A fitted model's guesses for materials that may not exist (not simulated directly).

[ML-r2SCAN+U+rVV10] cubic Cs₂AgCeBr₆ [Fm3̄m, no. 225]: conduction-band effective mass = 25 m₀
[ML-r²SCAN] rhombohedral Ti₃S₃C₂ [R3̄m, no. 166], (0001) surface plane: surface energy σ = 0.0 J m⁻²
[ML-r²SCAN] tetragonal Zr₄SeS [P4mm, no. 99]: predicted electronic band gap = 0.0 eV
[ML-HSE06+SOC] junction between In₀.₈₁₂₅Al₀.₁₈₇₅As₀.₂₅P₀.₇₅ and CdSe on In₀.₂₅Al₀.₇₅As₀.₇₅Sb₀.₂₅(001) (remark: this method failed a lab check): ΔE_v (In₀.₈₁₂₅Al₀.₁₈₇₅As₀.₂₅P₀.₇₅ relative to CdSe) = 0.3 eV
[ML-r2SCAN+rVV10] monoclinic C₁₀H₁₃ClO₂ [P2₁, no. 4]: conduction-band effective mass = 7 m₀
[ML-r2SCAN with hybrid band edges] Sc₂Si₂O₇/4H-SiC (remark: a learned potential made the glass; this method failed a lab check): ΔE_c (Sc₂Si₂O₇ relative to 4H-SiC) = 1.7 eV
[ML-r2SCAN+U and HSE06] monoclinic rubidium tetrafluoroferrate(III) [C2/c, no. 15]: ion-clamped dielectric constant = 2.2
[ML-r2SCAN+U+rVV10] orthorhombic Ti₂IBr₂Cl [Pmn2₁, no. 31]: conduction-band effective mass = 6 m₀
[ML-HSE] triclinic GdTi₁₆Ge₁₅O₄₇N [P1, no. 1]: ion-clamped dielectric constant = 4.8
[an ML model of the study of adsorption in HSE06+D4 (starting from r2SCAN's structures)] monoclinic Zn₂Be₂Se₃S [C2, no. 5], (101) surface plane: hydrogen adsorption energy E_ads at the HSE06-D4 level = 1.7 eV
[ML-r²SCAN] monoclinic Sc₃Cu₂O₄ [C2/m, no. 12], (001) surface plane: E_vac − E_F = 4.2 eV
[ML-r²SCAN] triclinic La₅In₃Tc₂IrRu₅ [P1̄, no. 2]: bulk elastic modulus = 106 GPa
[ML-r2SCAN+rVV10] orthorhombic Y₃TaO₇(110)/cubic YIr₂(110) interface (remark: this method failed a lab check): work of separation (WoS) = 2.5 J m⁻²
[ML-r²SCAN] orthorhombic Ca₂NpZnS₄ [Cmcm, no. 63]: m_h = 1.6 m₀
[ML-RPBE] Mg7CoN8 [Fm-3m], (111) surface: *OH adsorption energy ΔE from RPBE = -0.8 eV
[ML-r2SCAN+rVV10] Ca2Ge2As3P [C2], (101) surface: surface energy σ = 0.7 J m⁻²
[ML-r²SCAN] GdSi on AlGaAs2(001): energy per unit interface area = -0.4 J m⁻²
[ML-r2SCAN+rVV10] Cs2Tl2CSeO8 [I-4]: m_h = 4 m₀
[ML-r²SCAN] ScCo2Be2C [I4/mmm]: bulk elastic modulus = 157 GPa
[an ML model of a dielectric-dependent hybrid+SOC] junction between β-Al₀.₇₅In₀.₅Ga₀.₇₅O₃ and β-AlIn₀.₂₅Ga₀.₇₅O₃ on β-Al₀.₅Ga₁.₅O₃(2̄01) (remark: this method failed a lab check): ΔE_v (β-Al₀.₇₅In₀.₅Ga₀.₇₅O₃ relative to β-AlIn₀.₂₅Ga₀.₇₅O₃) = 0.4 eV
[ML-r2SCAN with HSE06 band edges] thortveitite-type indium disilicate, Cl substituting for O (Cl(O)) (remark: further charges may be stable): (+1/0) level relative to the valence band maximum = 4.6 eV
[ML-r2SCAN with HSE06's shift] a-La–Al–Ti–O (17.8 at.% La, 14.3 at.% Al, 6.6 at.% Ti and 61.3 at.% O) (remark: a learned potential made the glass; this method failed a lab check): predicted Tauc gap = 4.8 eV
[ML-HSE] orthorhombic NdSr₂NbN₄ [Pmn2₁, no. 31], (010) surface plane, from the bulk band edges (remark: 4f levels left out): E_vac − E_VBM = 3.1 eV
[ML-r2SCAN+D3] a-GeSe (atomic ratio Ge:Se = 11:89) (remark: a learned potential made the glass): formation energy E_f = 0.0 eV per atom